Crystal & Space group & Functional & Remark & Result \\
\hline
(111) CaTi2YN4 surface & P2/m & ML-r²SCAN & - & surface energy γ 0.96 J m-2 \\
Ho4Cu10Cr21 & P-6m2 & ML-r²SCAN & - & plasma energy 1.55 eV \\
Y2Si3O9 & P63/m & ML-PBE0 & - & estimated bandgap 7.39 eV \\
amorphous Si80Ti10Pb10 oxynitride with 69% N & - & ML-r2SCAN+rVV10 & a learned potential made the glass & E 161 GPa \\